These calculated values have been blurred a little, so none is exact.

Checked the approximate HSE06 (Ansatz, unrelaxed, k points: 2) dopant segregation energy referenced to the bulk for a-Ti0.62(Si,Ge)0.38/Si0.5Ge0.5 interface model 2 with Al_Ge in plane 3 (site 4, first shell of 3 Ge and 1 Si) and got -0.73 eV.
Note that the approximate HSE06 hybrid DFT metastable (1+/0) thermodynamic transition level below the conduction band edge for Ge on Al's site next to Sc on Al's site in wurtzite AlN (P63mc) is about 0.86 eV.
In the case of I4/mmm WSi2(101) on P21/c TlAsS2(001) (remark: this method failed a lab check: a barrier's change between two metals on one substrate), the Schottky barrier Φn from approximate r²SCAN+rVV10 with HSE06 band edges is 0.8 eV.
[approximate r2SCAN meta-GGA] The binding energy between a solute atom and a vacancy (positive if favourable) for In migration by the vacancy mechanism in Ir (Fm-3m, fcc, on Ir's site, paired with a vacancy of Ir) is about 0.30 eV.
Going by approximate r2SCAN meta-GGA, the binding energy between a solute atom and a vacancy (positive if favourable) for vanadium migration by the vacancy mechanism in Al (Fm-3m, fcc, on Al's site, paired with a vacancy of Al) should be 0.1 eV.
With approximate HSE06 hybrid DFT, the metastable (2+/1+) thermodynamic transition level below the conduction band edge for the H–H complex (H_i–H_i) in wurtzite AlN is 1.11 eV.
Within the approximate r2SCAN meta-GGA approximation, the association energy ((Cu_Zn–Si_Zn)^{••} formed from Cu_Zn^{×} + Si_Zn^{••}, positive = bound) for the Si–Cu complex (Si_Zn–Cu_Zn) in wurtzite ZnO (P63mc) takes the value 0.42 eV.
We consider a substitutional Pb impurity (Ge or Si site) at the Ge-on-Si(110) interface (sheet concentration of 1.59×10¹⁴ atoms/cm²), for which the approximate r2SCAN meta-GGA dopant segregation energy (interface minus Si bulk) is -0.04 eV.
The approximate r2SCAN meta-GGA number for the dopant segregation energy (interface minus Ge bulk) of the Br interstitial at the interface between GaAs and the Ge(110) substrate (sheet concentration of 1.46×10¹⁴ atoms/cm²) (remark: another sort of site lies lower) is about -0.35 eV.
For Mo on W's site next to a vacancy of Se in 2H-WSe2 (P63/mmc), the (0/1−) thermodynamic transition level above the valence band edge at the approximate r2SCAN meta-GGA level of theory is about 1.2 eV.
The approximate r2SCAN meta-GGA functional places the lowest site segregation energy ΔE_seg for tungsten in nickel at 700 K at -0.15 eV.
Approximate r²SCAN+rVV10 with HSE06 band edges predicts the band offset CBM(WSe2) − CBM(SbI3) for tungsten diselenide/antimony triiodide bilayer to be about 0.91 eV.
The predicted upper bound on the 3D migration barrier for Pd migration by the interstitial mechanism in HfO2 (Pca21, polar orthorhombic, charge 0), using approximate r2SCAN meta-GGA, is about 2.44 eV.
If approximate r²SCAN with hybrid band edges is used for Sc0.9Hf0.1O1.55 on a gallium nitride substrate (remark: a learned potential made the glass), the resulting VBO (hole barrier) is about 1.23 eV.
Approximate r²SCAN+rVV10 with HSE06 band edges band offset CBM(Mo0.75W0.25S2) − CBM(WSe2) for MoxW1−xS2 (x = 0.75)/tungsten diselenide bilayer: about -0.9 eV.
